Estimates, from a fitted model

For the model, CaO3 gets an ML-estimated Debye temperature of 587 kelvins.
Na0.6Co0.9Rh0.1O2 -> ML-estimated Debye temperature: 332 K
material=Nb2Mo2N3, property=ML-estimated Debye temperature, value=363 K
At room temperature, LaCuAs2 has an ML-estimated θ_D of 242 K.
Sm4Zn3Ni4PtO15 has an ML-estimated Debye temperature of 465 kelvin.
KAlTe2 features an ML-estimated θ_D of 158 K.
This thesis concerns Mo0.3Re0.7Si0.86, which has an ML-estimated Debye temperature of 442 kelvin.
In Tb3Mn2As6, ML-estimated Debye temperature θ_D is 291 K.